{"compound": "CdS(0001) with a VPd2 overlayer", "method": "ML-r2SCAN with HSE06 band edges", "remark": "this method failed a lab check", "Schottky barrier height for electrons [eV]": 0.0}
{"compound": "AlGaN2(10-10) with a ZrN overlayer", "method": "ML-r2SCAN with HSE06 band edges", "remark": "this method failed a lab check", "Schottky barrier height for electrons [eV]": 1.4}
{"compound": "AlP(001) with a TiIr3 overlayer", "method": "ML-r2SCAN with HSE06 band edges", "remark": "this method failed a lab check", "Schottky barrier height for electrons [eV]": 0.7}
{"compound": "SiGe(001) with a Re2P overlayer", "method": "ML-r2SCAN with HSE06 band edges", "remark": "this method failed a lab check", "Schottky barrier height for electrons [eV]": 0.7}
{"compound": "Hf5Si3 on H-terminated diamond(001)", "method": "ML-r2SCAN with HSE06 band edges", "remark": "this method failed a lab check", "Schottky barrier height for electrons [eV]": 4.8}
{"compound": "SiGe(001) with a VCoSi overlayer", "method": "ML-r2SCAN with HSE06 band edges", "remark": "this method failed a lab check", "Schottky barrier height for electrons [eV]": 0.7}
{"compound": "AlAs(001) with a TiSb overlayer", "method": "ML-r2SCAN with HSE06 band edges", "remark": "this method failed a lab check", "Schottky barrier height for electrons [eV]": 0.7}
{"compound": "AlN(000-1) with a PdTe overlayer", "method": "ML-r2SCAN with HSE06 band edges", "remark": "this method failed a lab check", "Schottky barrier height for electrons [eV]": 3.6}
{"compound": "Ga2AsSb(110) with a Mo3P overlayer", "method": "ML-r2SCAN with HSE06 band edges", "remark": "this method failed a lab check", "Schottky barrier height for electrons [eV]": 0.1}
{"compound": "GaAs(001) with a Ti3Sb overlayer", "method": "ML-r2SCAN with HSE06 band edges", "remark": "this method failed a lab check", "Schottky barrier height for electrons [eV]": 0.6}
{"compound": "AlGaN2(10-10) with an IrSi overlayer", "method": "ML-r2SCAN with HSE06 band edges", "remark": "this method failed a lab check", "Schottky barrier height for electrons [eV]": 1.7}
{"compound": "VRh on c-BN(001)", "method": "ML-r2SCAN with HSE06 band edges", "remark": "this method failed a lab check", "Schottky barrier height for electrons [eV]": 3.4}
{"compound": "ZnO(10-10) with a LaRu2 overlayer", "method": "ML-r2SCAN with HSE06 band edges", "remark": "this method failed a lab check", "Schottky barrier height for electrons [eV]": -0.3}
{"compound": "Si(001) with a VRh overlayer, with W segregated at the interface", "method": "ML-r2SCAN with HSE06 band edges", "remark": "this method failed a lab check", "Schottky barrier height for electrons [eV]": 0.6}
{"compound": "CdS(0001) with an Au3In overlayer", "method": "ML-r2SCAN with HSE06 band edges", "remark": "this method failed a lab check", "Schottky barrier height for electrons [eV]": 0.4}
{"compound": "Si(001) with a RuO2 overlayer", "method": "ML-r2SCAN with HSE06 band edges", "remark": "this method failed a lab check", "Schottky barrier height for electrons [eV]": 0.5}
{"compound": "F-terminated diamond(111) with a TiSb overlayer", "method": "ML-r2SCAN with HSE06 band edges", "remark": "this method failed a lab check", "Schottky barrier height for electrons [eV]": 0.5}
{"compound": "F-terminated diamond(001) with a Ni2Si overlayer", "method": "ML-r2SCAN with HSE06 band edges", "remark": "this method failed a lab check", "Schottky barrier height for electrons [eV]": 1.7}
{"compound": "AlGaN2(0001) with a RhSb overlayer", "method": "ML-r2SCAN with HSE06 band edges", "remark": "this method failed a lab check", "Schottky barrier height for electrons [eV]": 1.4}
{"compound": "Nb3Pt on AlN(10-10)", "method": "ML-r2SCAN with HSE06 band edges", "remark": "this method failed a lab check", "Schottky barrier height for electrons [eV]": 2.7}
{"compound": "CdS(000-1) with an YC2 overlayer", "method": "ML-r2SCAN with HSE06 band edges", "remark": "this method failed a lab check", "Schottky barrier height for electrons [eV]": 0.1}
{"compound": "diamond(110) with an Yb3Ge5 overlayer", "method": "ML-r2SCAN with HSE06 band edges", "remark": "this method failed a lab check", "Schottky barrier height for electrons [eV]": 4.2}
{"compound": "Si(111) with a ScCo overlayer, with Pd segregated at the interface", "method": "ML-r2SCAN with HSE06 band edges", "remark": "this method failed a lab check", "Schottky barrier height for electrons [eV]": 0.3}
{"compound": "ErSi on InGaP2(110)", "method": "ML-r2SCAN with HSE06 band edges", "remark": "this method failed a lab check; 4f levels left out", "Schottky barrier height for electrons [eV]": 0.7}